amorphous 39.7La2O3–41.3HfO2–19Al2O3 (mol%) by ML-r²SCAN (remark: a learned potential made the glass) → static dielectric constant 20.1